A fitted model's guesses (not first-principles results):

Mn₂As₂O₇ [C2/c, monoclinic] by ML-r2SCAN -> electron band mass 0.4 mₑ
Tm₂ZnPtO₆ [P2/m, monoclinic] by ML-r2SCAN -> electron band mass 1.9 mₑ
FrNa₃Pt₄As₄S₈ [C2, monoclinic] by ML-r2SCAN, over all directions -> electron band mass 0.6 mₑ
RbBeInCl4 [P21/m] by ML-r2SCAN+rVV10 -> electron band mass 1.0 mₑ